Machine-learning estimates, not calculations

VB(111)/PtSb(101̄0) interface by ML-estimated r²SCAN+rVV10 -> work of separation 2.11 J/m²
NbSi₂(101̄0)/Sr₄P₂O(001) interface by ML-estimated r²SCAN+rVV10 (remark: this method failed a lab check: work of separation) -> work of separation 1.76 J/m²